Estimates from a network trained on simulations for known or invented materials (not first-principles results):

Crystal	Symmetry	Functional	E_f [eV/atom]
Cs3Te2S	P-62m	ML-r2SCAN+rVV10	-1.07
Ti₁₆N₁₅	No. 123	ML-r²SCAN	-1.93